According to ML-r2SCAN and PBEsol+U, RbAlAs2S5 in P1 has a static dielectric constant of 10.2. According to ML-r2SCAN+U and HSE06, YBiCr2O6 in No. 146 has a static dielectric constant of 26.7. According to ML-PBEsol+U, Na2Cr2Ni2O9 in No. 3 has a static dielectric constant of 11.9. At the ML-r2SCAN level, YSc3(BiO3)4 in No. 2 shows a static dielectric constant of 48.6. At the ML-r2SCAN and r2SCAN+rVV10 level, SrTl7Te4Br19 in No. 43 shows a static dielectric constant of 15.9. According to ML-r2SCAN and r2SCAN+rVV10, Be2Sr3CaS6 in C2/m has a static dielectric constant of 10.2. At the ML-r2SCAN level, Ca2AgSbS4 in No. 42 shows a static dielectric constant of 27.1. According to ML-r2SCAN, BaTm2O4 in No. 62 has a static dielectric constant of 17.2. At the ML-r2SCAN and r2SCAN+rVV10 level, SnW2Se6 in No. 2 shows a static dielectric constant of 14.9. At the ML-r2SCAN level, Ba2TaO(PO4)2F in No. 4 shows a static dielectric constant of 9.9. At the ML-r2SCAN and HSE06 level, SrCuGe2O6 in No. 15 shows a static dielectric constant of 9.0. According to ML-r2SCAN+U and HSE06, Pb2V3O8 in P1 has a static dielectric constant of 26.3. At the ML-r2SCAN+U and HSE06 level, CaMg7Rh16O32 in No. 44 shows a static dielectric constant of 10.0. At the ML-r2SCANh level, V2SiO4 in No. 74 shows a static dielectric constant of 7.8. According to ML-r2SCANh, Cu2Al2TeO3 in No. 5 has a static dielectric constant of 9.4. At the ML-r2SCAN level, SrHf6Mg2O15 in Pm shows a static dielectric constant of 20.0. At the ML-r2SCAN and HSE06 level, TeTi3O9 in No. 14 shows a static dielectric constant of 37.1. According to ML-r2SCAN+U+rVV10 and HSE06, GeSiS3 in No. 14 has a static dielectric constant of 10.0. According to ML-r2SCAN, Ca3Ag2Si4O14 in C2/c has a static dielectric constant of 9.4. According to ML-r2SCAN+U and HSE06, BiZnFeO5 in P21/c has a static dielectric constant of 12.6. According to ML-r2SCAN+U and HSE06, BaDy6Fe5As7O35 in No. 15 has a static dielectric constant of 14.6. At the ML-r2SCAN level, SrLu4Ti4O15 in No. 158 shows a static dielectric constant of 54.4. At the ML-r2SCAN and r2SCAN+rVV10 level, Lu14Sn3Bi2Te26 in R32 shows a static dielectric constant of 25.8. At the ML-r2SCAN+U+rVV10, with HSE06's ε∞ level, Cs8Fe4O11 in No. 1 shows a static dielectric constant of 10.3.